# A fitted model's guesses for materials that may not exist (not simulated directly)

interface between largely disordered Ti3Ir and a-Al2O3, with 2 interfacial O atoms per nm² by ML-r²SCAN (remark: a learned potential made the glass; this method failed a lab check) → effective work function of the metal on the dielectric 3.81 eV
Ta3Ni on amorphous ZrO2 by ML-r²SCAN (remark: a learned potential made the glass; this method failed a lab check) → effective work function of the metal on the dielectric 3.96 eV
interface between crystalline ZnRe and a-ZrO2 by ML-r²SCAN (remark: a learned potential made the glass; this method failed a lab check) → effective work function of the metal on the dielectric 4.00 eV
Ta3Mn on amorphous Al2O3 by ML-r²SCAN (remark: a learned potential made the glass; this method failed a lab check) → effective work function of the metal on the dielectric 3.90 eV
interface between crystalline Nb3RuC4 and a-HfO2 by ML-r²SCAN (remark: a learned potential made the glass; this method failed a lab check) → effective work function of the metal on the dielectric 4.31 eV
HfFe on amorphous SiO2 by ML-r²SCAN (remark: a learned potential made the glass; this method failed a lab check) → effective work function of the metal on the dielectric 3.71 eV
interface between largely disordered Ru3Pb and a-HfO2 by ML-r²SCAN (remark: a learned potential made the glass; this method failed a lab check) → effective work function of the metal on the dielectric 4.42 eV
Mo3Os on amorphous Al2O3 by ML-r²SCAN (remark: a learned potential made the glass; this method failed a lab check) → effective work function of the metal on the dielectric 4.06 eV
interface between HfW and a-SiO2 by ML-r²SCAN (remark: a learned potential made the glass; this method failed a lab check) → effective work function of the metal on the dielectric 3.77 eV
crystalline Mo3ZrN4 on amorphous SiO2 by ML-r²SCAN (remark: a learned potential made the glass; this method failed a lab check) → effective work function of the metal on the dielectric 3.50 eV
interface between crystalline Ta3HfN4 and a-ZrO2 by ML-r²SCAN (remark: a learned potential made the glass; this method failed a lab check) → effective work function of the metal on the dielectric 4.27 eV
interface between AgOs and a-Al2O3 by ML-r²SCAN (remark: a learned potential made the glass; this method failed a lab check) → effective work function of the metal on the dielectric 4.08 eV